Properties predicted by machine learning for known or invented materials:

We ran ML-r²SCAN with HSE06 band edges on interstitial I in triclinic K₄BeP₁₄ (potassium beryllium phosphide) (P1, #1) (at the defect's most favorable μ limit) (remark: further charges may be stable) and found that its defect formation energy E^f for a mid-gap Fermi level is 1.8 eV.

We ran ML-r²SCAN with HSE06 band edges on a Li-for-In substitution in hexagonal In₃PO₄ (P6₃, #173) (at the defect's most favorable μ limit) (remark: further charges may be stable) and found that its defect formation energy E^f for a mid-gap Fermi level is 0.5 eV.

When a vacant S site in orthorhombic Li₂GeS₃ (Cmc2₁, #36) (at the defect's most favorable μ limit) is calculated with ML-r²SCAN with HSE06 band edges (remark: further charges may be stable), the defect formation energy E^f for a mid-gap Fermi level is 1.1 eV.

When interstitial Hg in Hg3CaSe4 (Pmn21) (in the growth that favours it most) is calculated with ML-r²SCAN+rVV10 with HSE06 band edges (remark: further charges may be stable), the defect formation energy E^f for a mid-gap Fermi level is 0.2 eV.

We ran ML-r²SCAN with HSE06 band edges on a C-for-O substitution in tetragonal La₄Si₂O₇Se₃ (I4₁/amd, #141) (at the defect's most favorable μ limit) (remark: further charges may be stable) and found that its defect formation energy E^f for a mid-gap Fermi level is 2.9 eV.

We ran ML-r²SCAN with HSE06 band edges on a vacant C site in rhombohedral BaC₂O₂N₂ (R3̄c, #167) (at the defect's most favorable μ limit) (remark: further charges may be stable) and found that its defect formation energy E^f for a mid-gap Fermi level is 3.8 eV.

We ran ML-r²SCAN with HSE06 band edges on a Li-for-Mg substitution in double perovskite Sr₂MgWO₆ (I4/m, #87) (at the defect's most favorable μ limit) (remark: further charges may be stable) and found that its defect formation energy E^f for a mid-gap Fermi level is -0.1 eV.

We ran ML-r²SCAN+rVV10 with HSE06 band edges on interstitial B in GaS (R-3m) (in the growth that favours it most) (remark: further charges may be stable) and found that its defect formation energy E^f for a mid-gap Fermi level is 3.6 eV.

We ran ML-r²SCAN with HSE06 band edges on an As-for-Se substitution in tetragonal ordered BeTe₀.₅Se₀.₅ (I4̄2d, #122) (at the defect's most favorable μ limit) (remark: further charges may be stable) and found that its defect formation energy E^f for a mid-gap Fermi level is 0.0 eV.

When interstitial H in orthorhombic SrBi₈O₁₄ (strontium bismuth oxide) (Pbam, #55) is calculated with an ML model of the study of a defect (r²SCAN, against HSE06's band edges) (remark: further charges may be stable), the defect formation energy at mid-gap under the most favorable growth conditions is 0.0 eV.

When a Gd-for-Ca substitution in orthorhombic Ca₂Al₂O₅ (calcium aluminum oxide) (Fmmm, #69) (at the defect's most favorable μ limit) is calculated with ML-r²SCAN with HSE06 band edges (remark: further charges may be stable), the defect formation energy E^f for a mid-gap Fermi level is -1.1 eV.

When Ga vacancy in NbIn7Ga27As35 (F-43m) (in the growth that favours it most) is calculated with ML-r²SCAN+rVV10 with HSE06 band edges (remark: further charges may be stable), the defect formation energy E^f for a mid-gap Fermi level is 1.9 eV.

We ran ML-r²SCAN with HSE06 band edges on a vacant Ca site in rhombohedral MgCaO₂ (magnesium calcium oxide) (R3̄m, #166) (at the defect's most favorable μ limit) (remark: further charges may be stable) and found that its defect formation energy E^f for a mid-gap Fermi level is -0.3 eV.

When a vanadium-for-Sc substitution in rhombohedral CaSc₂O₄ (calcium scandium oxide) (R3m, #160) is calculated with an ML model of the study of a defect (r²SCAN, against HSE06's band edges) (remark: further charges may be stable), the defect formation energy at mid-gap under the most favorable growth conditions is 0.1 eV.

When a vacant C site in tetragonal BC₂As (I4̄2d, #122) (at the defect's most favorable μ limit) is calculated with ML-r²SCAN with HSE06 band edges (remark: further charges may be stable), the defect formation energy E^f for a mid-gap Fermi level is 2.9 eV.

We ran ML-r²SCAN with HSE06 band edges on the Bi self-interstitial in monoclinic Bi₃O₄I (P2/c, #13) (at the defect's most favorable μ limit) (remark: further charges may be stable) and found that its defect formation energy E^f for a mid-gap Fermi level is 2.2 eV.